Predictions of a model fitted to DFT (not simulated directly).

Calculations on C$_{16}$H$_{18}$ClNO$_{2}$ (#4) with ML-HSE06 yield an estimated bandgap energy of 4.5 eV.
Calculations on Cu8O17F15 (P-1) with ML-HSE06 yield an estimated bandgap energy of 1.1 eV.
Calculations on Al7Ni15Ru14 (P-3) with ML-HSE06 yield an estimated bandgap energy of 0.0 eV.
With ML-HSE06, we obtain for MgIrPt$_{6}$ (#123) an estimated bandgap energy of 0.0 eV.